All values below are estimates from a machine-learned model of what the named method would give, not calculations or measurements. Some random noise has been added.

Note that the ML-estimated HSE06 hybrid DFT association energy (neutral defects, energy released on pairing) for a complex of a Ta substitutional and a Zr substitutional in α-germanium is 1.76 eV.
The value we adopt for the ML-estimated HSE06 hybrid DFT binding energy (positive if they attract) (between neutral defects) of Cu on Ge's site next to H on Si's site in zinc-blende SiGe (F-43m, an ordered alloy) is 1.1 eV.
The ML-estimated HSE06 hybrid DFT result for the binding energy (positive if they attract) (between neutral defects) of a defect pair of a substitutional Ta impurity and interstitial B in α-germanium is 1.9 eV.
When the selenium-tungsten pair (Se_Si–W_i) in zinc blende SiGe (F-43m, #216, an ordered alloy) is treated with ML-estimated HSE06 hybrid DFT, the E_bind (positive means attraction) for neutral pair from neutral constituents is 0.3 eV.
Result for Au(001) on rutile-structured IrO₂(101) with a sheet density of 1.0e15 H atoms per cm² trapped beneath the film (remark: this method has passed no lab check, and failed one on pairs that react), ML-estimated r²SCAN+rVV10 level, relaxed work of separation (impurity left on the energetically preferred surface): 0.72 J m-2.
For the capture energy (drop in energy on adding one neutral interstitial to the neutral cluster) for the complex formed when the Cu_i defect joins a vacant site bordered by two Te in substitutional positions in diamond cubic elemental silicon, the ML-estimated HSE06 hybrid DFT value is about 2.9 eV.
For Cr(110) on HfO₂(111) (baddeleyite type) with F at a dose of 8.2e14 cm^-2 where the two meet (remark: this method failed a lab check: a work of adhesion's change between two substrates), the ML-estimated r²SCAN+rVV10 relaxed work of separation (cost per unit area of detaching the film, with the impurity on the more favourable face) is 1.42 J m-2.
Within the ML-estimated HSE06 hybrid DFT approximation, the binding energy for neutral defects (energy released on pairing) for the zirconium-boron pair (Zr_i–B_Ge) in α-germanium takes the value 1.48 eV.
Modelling the B–Bi complex (B_{Si}–Bi_{Si}) in zinc-blende Si₀.₅Ge₀.₅ (chemically ordered alloy) with ML-estimated HSE06 hybrid DFT, one finds that the E_bind (energy cost of separating the pair) for neutral pair from neutral constituents is about 1.5 eV.
Here the energy of segregation (dopant at the optimal interface site minus dopant in the semiconductor) for one Ge atom in place of a host Si atom where ScPt₃ meets Si(001) (remark: an idealized interface) is given by ML-estimated r2SCAN meta-GGA as 0.2 eV.
Our ML-estimated HSE06 hybrid DFT estimate of the binding energy of the complex for neutral pair from neutral constituents (energy cost of separating the pair) for a vacancy of Ge next to Ru on Si's site in zinc-blende SiGe (F-43m, an ordered alloy) is about 2.5 eV.
As for Tl(0001) deposited over 4.9 atoms of Al per square nanometre on rock salt-structured ZrC(001) (remark: not checked against measurements), the relaxed separation work (lower of the values for leaving the impurity on the film or on the substrate) with ML-estimated r2SCAN meta-GGA comes out at 1.2 J m-2.
The ML-estimated HSE06 hybrid DFT data give the interstitial binding energy (relative to the existing neutral cluster and a distant neutral interstitial, positive if bound) for the defect in diamond cubic silicon (Fd-3m, cubic) made by adding a single Hf interstitial to a vacancy whose nearest neighbours include one S as about 3.7 eV.
Question: For one Cl atom in an interstitial position in the interfacial region of Hf (hcp)/Ge(110) (remark: an idealized interface), what is the segregation energy per dopant atom in ML-estimated r2SCAN meta-GGA? Answer: -2.8 eV.
The interstitial-to-cluster binding energy obtained with ML-estimated HSE06 hybrid DFT for a vacancy with four As on neighbouring lattice sites in diamond cubic Si after capturing the Cu interstitial (remark: all defects neutral) is 2.97 eV.
Property: relaxed separation work (lower of the values for leaving the impurity on the film or on the substrate); system: a film of Cu(111) on bixbyite-structured Y₂O₃(110) with N at an areal density of 11.4 nm^-2 at the interface (remark: not checked against measurements); ML-estimated r2SCAN meta-GGA value: 0.1 J m-2.
